Properties predicted by machine learning for known or invented materials:

ML-r2SCAN meta-GGA predicts that AlGaN2(0001) contacted by VCoSi has an interface energy of 2.3 J/m².

ML-r2SCAN with HSE06 band edges predicts that Li_Zn in monoclinic LiO4PZn in P21/c, monoclinic (remark: further charges may be stable) has a transition level above valence band (0/-1) of 1.9 eV.